## bilayer TlOSb
ML-r²SCAN+rVV10 results
remark: this method failed a lab check
separation energy per unit area: 0.360 J m-2

## 2L-VSSe3
ML-r²SCAN+rVV10 results
remark: this method failed a lab check
separation energy per unit area: 0.304 J m-2

## bilayer MnTe2
ML-r²SCAN+rVV10 results
remark: this method failed a lab check
separation energy per unit area: 0.384 J m-2

## 1T-TaO2 bilayer
ML-r²SCAN+rVV10 results
remark: this method failed a lab check
separation energy per unit area: 0.446 J m-2

## 2L-Sb2Se2S
ML-r²SCAN+rVV10 results
remark: this method failed a lab check
separation energy per unit area: 0.297 J m-2

## 2L-NbOsSe4
ML-r²SCAN+rVV10 results
remark: this method failed a lab check
separation energy per unit area: 0.366 J m-2

## 2L-Zr3P2
ML-r²SCAN+rVV10 results
remark: this method failed a lab check
separation energy per unit area: 0.406 J m-2

## 2L-RhSe
ML-r²SCAN+rVV10 results
remark: this method failed a lab check
separation energy per unit area: 0.541 J m-2